Estimates, from a fitted model

For each compound: ML-estimated Debye temperature [kelvin]; ML-estimated average atomic volume [Å³ per atom]
SrLi2SnO4 | 440 12.27
Cu-Sn-Re compound Cu2SnRe7 | 310 14.89
HoSe2 | 240 22.4
AgAl2LuCaGe3 | 320 20.2
Au0.44Pt0.56Te2 | 190 25.6
LuSbAu | 210 23.2
Sc-Cr compound Sc1.5Cr1.5 | 360 17.70
Pb0.8Sn0.08Se0.92Te0.2 | 160 29.4
barium aluminum molybdenum oxide (Ba4AlMoO8) (Cmmm) | 360 15.54
Fe-Rh compound Fe0.53Rh0.47 | 360 13.35
yttrium platinum silicide (Y2Pt3Si5) | 350 16.71
beryllium aluminum tin oxide (Be3Al2Sn6O18) | 590 10.66
sodium silver zirconium telluride (NaAgZrTe3) | 160 28.1
aluminum nickel oxide (AlNi2O) | 400 10.43
yttrium nickel germanide (YNi2Ge2) | 350 16.02
Yb-Au-Sn compound YbAu2Sn2 | 160 23.0
Ba-Lu-Fe-Cu compound BaLuFe2Cu5 | 230 17.66
TaMnNbV | 320 15.49
Zn2Li3PO6 | 510 10.51
C0.3N0.7 | 290 12.53
AgGePt | 210 16.09
nickel germanide (Ni2Ge3) | 350 14.35